Surrogate-model predictions

We ran ML-r2SCAN+rVV10 on a film of Mo2GaC (0001) on Cr3C (010) and found that its work of interfacial separation is 6.4 J/m2.

When a film of HfW2 (100) on Ni2Si (001) is calculated with ML-r2SCAN+rVV10, the work of interfacial separation is 5.1 J/m2.

We ran ML-r2SCAN+rVV10 on a film of Fe3O4 (111) on MgB2 (0001) and found that its work of interfacial separation is 3.6 J/m2.

We ran ML-r2SCAN+rVV10 on a film of Ca4As2O (001) on Tl2PtCl6 (100) and found that its work of interfacial separation is 0.5 J/m2.